Output of a DFT surrogate for real and hypothetical materials (not simulated directly):

1. Fe₂ThGeC (P4mm, tetragonal): ML-r2SCAN imaginary dielectric function ε_2 (interband only) at 1 eV 32
2. Ga₆AuY (P4/mmm, tetragonal): ML-r2SCAN abs. cross section per particle volume (small sphere in water, 700–1350 nm) 3.7 μm²/μm³
3. Hf6Co16Si7 (Fm-3m): ML-r2SCAN imaginary dielectric function ε_2 (interband only) at 1 eV 40
4. IrCuSrAs₂ (Fm3̄m, cubic): ML-r2SCAN Poisson's coefficient ν 0.38